# ML estimates for materials that may not exist

According to ML-DFT (r2SCAN), non-crystalline B72Ga19P9 (remark: a learned potential made the glass) has a density of 4.75 g/cm³.
At the ML-DFT (r2SCAN) level, the (331) surface of Mg2VW [F-43m] shows a surface energy of 1.24 J/m².
According to ML-DFT (r2SCAN), the (1-10) facet of Bi23ScGe2O40 [P1] has an ionization potential of 5.20 eV.
According to ML-HSE06+SOC, In0.375Ga0.625As/Al0.625Ga0.375As0.5Sb0.5 on AlAs0.9375Sb0.0625(001) (remark: this method failed a lab check) has a hole barrier from the first layer into the second of -0.21 eV.
According to ML-DFT (r2SCAN), K2TcH9 [P-62m] (at 300 K) has an isotopically pure lattice thermal conductivity of 1.61 W/(m K).
According to ML-r2SCAN+rVV10, As2H5O2I [P2_1] has an estimated band gap of 3.58 eV.
According to ML-DFT (r2SCAN), a-HfO2 covered by Os3W (remark: a learned potential made the glass) has a unrelaxed work of separation of 2.46 J/m².
According to ML-DFT (r2SCAN), a neutral Li monovacancy in Li2ZnSiS4 [I-4] (Li-rich) has a formation energy of 3.92 eV.
At the ML-DFT (r2SCAN) level, the (010) facet of Ni4Al13 [C2/m] shows a work function of 4.41 eV.
At the ML-r2SCAN+rVV10 level, the (010) facet of ordered W0.5Mo0.5S4 [Pc] shows an ionization potential of 5.42 eV.
At the ML-DFT (r2SCAN) level, the In_Pd–Pd_In double antisite in Eu2In4Pd2Pt9Rh [Pmmn] (charge: 0) shows an energy to exchange two nearby atoms of 0.50 eV.
At the ML-DFT (r2SCAN) level, a neutral Ti monovacancy in Zr3Ti2Pt3 [P6_3/mcm] (Ti-rich) shows a formation energy of 2.53 eV.